Estimated by a model fitted to DFT

According to ML-estimated r2SCAN+rVV10, tetragonal CuGaSe2(110) deposited on tetragonal BaSrTi2O6(100) [perovskite (110)] has a work of separation of 0.8 J m⁻².
At the ML-estimated r2SCAN+rVV10 level, Fm-3m NaBr(100) on Fm-3m CrN(100) shows a work of separation of 0.5 J m⁻².
According to ML-estimated r2SCAN+rVV10, hexagonal NiAs(10-10) deposited on cubic Nb(110) has a work of separation of 3.2 J m⁻².
According to ML-estimated r2SCAN+rVV10, cubic Na(111) deposited on cubic YAg(111) has a work of separation of 1.2 J m⁻².
At the ML-estimated r2SCAN+rVV10 level, C2/c Cu6Sn5(100) on Fm-3m YP(100) shows a work of separation of 1.1 J m⁻².
According to ML-estimated r2SCAN+rVV10, tetragonal Ti5Si4(001) deposited on cubic AgI(100) (remark: this method failed a lab check: work of separation) has a work of separation of 1.6 J m⁻².
At the ML-estimated r2SCAN+rVV10 level, cubic TbTe(100) deposited on cubic ScPt(110) shows a work of separation of 1.3 J m⁻².
At the ML-estimated r2SCAN+rVV10 level, Cmcm CrB(010) on P4mm BaTiO3(100) (remark: this method failed a lab check: work of separation) shows a work of separation of 4.7 J m⁻².
At the ML-estimated r2SCAN+rVV10 level, orthorhombic SnWO4(010) deposited on orthorhombic YScO3(110) shows a work of separation of 1.2 J m⁻².
At the ML-estimated r2SCAN+rVV10 level, tetragonal MoSi2(110) deposited on hexagonal SrPd5(0001) shows a work of separation of 4 J m⁻².
At the ML-estimated r2SCAN+rVV10 level, Cmmm Ta5B6(111) on P63/mmc NbSe2(0001) shows a work of separation of 1.7 J m⁻².
At the ML-estimated r2SCAN+rVV10 level, tetragonal Th2N2Te(103) deposited on tetragonal BaTiO3(210) shows a work of separation of 1.9 J m⁻².
At the ML-estimated r2SCAN+rVV10 level, Pm-3m TmIn3(111) on Fm-3m CaF2(111) (remark: this method failed a lab check: work of separation) shows a work of separation of 0.6 J m⁻².
According to ML-estimated r2SCAN+rVV10, YB-terminated aluminium diboride-type YB2(11−21) covered by La(001) (remark: this method has passed no lab check, and failed one on pairs that react) has a work of separation of 2.3 J m⁻².
At the ML-estimated r2SCAN+rVV10 level, tetragonal ZrH2(101) deposited on orthorhombic Bi2SiO5(100) (remark: this method failed a lab check: work of separation) shows a work of separation of 2.5 J m⁻².
According to ML-estimated r2SCAN+rVV10, Pnma ZrGe(110) on Cmcm HfSi2(021) has a work of separation of 2.5 J m⁻².
According to ML-estimated r2SCAN+rVV10, Pnma Fe3C(110) on P4/mmm MnPt(101) has a work of separation of 3.6 J m⁻².
At the ML-estimated r2SCAN+rVV10 level, P63/mmc V2AlC(0001) on Pmmn Ag3Sn(021) shows a work of separation of 3.4 J m⁻².
At the ML-estimated r2SCAN+rVV10 level, cubic LiI(100) deposited on hexagonal BN(0001) shows a work of separation of 0.2 J m⁻².
At the ML-estimated r2SCAN+rVV10 level, P21212 Pd7Se4(100) on Fm-3m Au(111) shows a work of separation of 1.9 J m⁻².
According to ML-estimated r2SCAN+rVV10, cubic NdZn(100) deposited on monoclinic NdS2(010) (remark: this method failed a lab check: work of separation) has a work of separation of 2.4 J m⁻².
At the ML-estimated r2SCAN+rVV10 level, tetragonal IrO2(101) deposited on hexagonal MoS2(0001) (remark: this method failed a lab check: work of separation) shows a work of separation of 0.5 J m⁻².
At the ML-estimated r2SCAN+rVV10 level, tetragonal ZrH2(101) deposited on hexagonal CuS(0001) shows a work of separation of 1.8 J m⁻².
At the ML-estimated r2SCAN+rVV10 level, cubic Rh(100) deposited on cubic YIr2(111) shows a work of separation of 4.6 J m⁻².